Estimates from a network trained on simulations for real and hypothetical materials (not simulated directly).

Formula & Space group & System & Theory & E_f [eV] \\
\hline
KBa15VAl7Nb8O48 & R3m & neutral O vacancy, O-rich & ML-r²SCAN & 4.67 \\